Machine-learning estimates, not calculations

formula; space group; system; theory; remark; charge-state transition level (2+/1+) referenced to the VBM [eV]
alpha-quartz SiO2; -; silicon-site boron complexed with the vanadium interstitial; ML-HSE06 hybrid DFT; shallow levels aren't counted; 0.27
cubic BAs; F-43m; Ga on B's site next to Ta on B's site; ML-predicted HSE06 hybrid DFT; shallow levels aren't counted; 0.67